Rough figures, taken from calculations and perturbed at random

[approximate HSE] ordered Hf0.5Zr0.5O2 (Pc), C substitutional on O neighboring a Mg substitutional on Hf, ordered alloy phase (remark: the host may rearrange around Mg_Hf(0)): complex binding energy (neutral pair from neutral constituents, positive if bound) = 5.4 eV